Formula	Space group	Case	Functional	Remark	Result
Ni3Ga on amorphous ZrO2	-	-	ML-r²SCAN	a learned potential made the glass	unrelaxed work of separation 1.50 J/m²
V3Al in contact with a-HfO2	-	-	ML-r²SCAN	a learned potential made the glass	unrelaxed work of separation 2.67 J/m²
single-layer molybdenum ditelluride/tantalum(111)	-	-	ML-r²SCAN+rVV10 with HSE06 band edges	this method failed a lab check	electron barrier 0.63 eV
Cu2MgSiSe3S	Cm	-	ML-r²SCAN	-	electronic permittivity by r2SCAN 6.95
La2YSb2	P4/mbm	-	ML-r²SCAN	-	predicted band gap 0.00 eV
(10-10) CaMg3Sn4O12 surface	R-3	from the bulk band edges	ML-HSE06	-	ionization potential 7.76 eV
(113) Ti3Sn2ZnAl6 surface	P4/mmm	-	an ML model of the study of adsorption in HSE06 (starting from r²SCAN+U's structures)	-	adsorption energy of CO by HSE06 -1.72 eV
Mg4ZrSc7	C2/c	-	ML-r²SCAN	-	bulk modulus 51.8 GPa